# Values estimated by a neural network for materials that may not exist (not calculations)

Calculations on the (10-1) surface of Pd$_8$InTe$_2$ (C2/m, #12) with ML-r²SCAN yield a work function of 4.64 eV.